ML-r2SCAN+rVV10 predicts that Tl8Cd3PtBr16 [#55] has a hole mass of 1.69 m0.

ML-r2SCAN+U gives a (001)-oriented surface of DyFeO3 orthoferrite (from the bulk band edges) (remark: 4f levels left out) an ionization potential of 5.72 eV.

ML-r2SCAN+rVV10 gives NiAl(110) on LiYF4(112) (scheelite structure) (remark: this method failed a lab check) an interfacial work of separation of 0.47 J/m2.

ML-r2SCAN+rVV10 gives amorphous S88B12 oxynitride with 54% N (remark: a learned potential made the glass) a volumetric mass density of 2.94 g/cm3.

ML-r2SCAN+rVV10 gives bilayer Fe2Si4Ir11 (remark: this method failed a lab check) a work of adhesion of 0.421 J/m2.

ML-r2SCAN+rVV10 gives amorphous Al64La27Ti9 oxide (remark: a learned potential made the glass) a formation energy per atom of -3.40 eV atom⁻¹.

ML-r2SCAN with hybrid band edges gives a-Sc0.8Si0.2O1.37N0.15 on an AlGaAs2 substrate (remark: a learned potential made the glass; this method failed a lab check) an electron injection barrier of 1.46 eV.

ML-RPBE predicts that a (102)-oriented surface of MoGa2 [#62] has a DFT-RPBE adsorption energy E_ads of H of -0.32 eV.